| compound | symmetry | functional | ideal PCE at 0.5 μm absorber thickness (direct transitions only) [%] |
|---|---|---|---|
| RbYbI3 (rubidium ytterbium iodide) | #62 | ML-r2SCAN+rVV10 shifted to the HSE06 gap | 1.5 |
| CoRuSbO6 | #163 | ML-r2SCAN+U shifted to the HSE06 gap | 25.3 |
| Ag2FeGaF6 (silver iron gallium fluoride) | #1 | ML-r2SCAN+U shifted to the HSE06 gap | 6.6 |
| InBrF2 | #74 | ML-r2SCAN+rVV10 shifted to the HSE06 gap | 0.5 |
| Y3O3S | R-3 | ML-r2SCAN shifted to the HSE06 gap | 20.9 |
| K3Na7Li7Ga14Fe2Se32 | #82 | ML-r2SCAN+rVV10 shifted to the HSE06 gap | 14.8 |
| PuScI6 | C2/m | ML-r2SCAN+U+rVV10 shifted to the HSE06 gap | 9.8 |
| Ca2AlVO6 (calcium aluminum vanadium oxide) | #2 | ML-r2SCAN+U shifted to the HSE06 gap | 3.2 |
| Tl3In3Sn2F10 (thallium indium tin fluoride) | #19 | ML-r2SCAN+rVV10 shifted to the HSE06 gap | 4.5 |
| Li2CuCl4 (dilithium tetrachlorocuprate(II)) | #12 | ML-r2SCAN shifted to the HSE06 gap | 2.7 |
| Ra4Be8As7P | #2 | ML-r2SCAN+rVV10 shifted to the HSE06 gap | 21.4 |
| C18H12N2O6 | Pmn21 | ML-r2SCAN+rVV10 shifted to the HSE06 gap | 4.0 |
| Ge6CrN5 | P63/mcm | ML-r2SCAN shifted to the HSE06 gap | 17.6 |
| Na4Mg2Zr5Ti3O20 | #33 | ML-r2SCAN+U shifted to the HSE06 gap | 0.0 |
| Ba4HfP4 (barium hafnium phosphide) | #137 | ML-r2SCAN+rVV10 shifted to the HSE06 gap | 26.1 |
| Cs3Bi2LaS6 (cesium bismuth lanthanum sulfide) | #12 | ML-r2SCAN+rVV10 shifted to the HSE06 gap | 3.1 |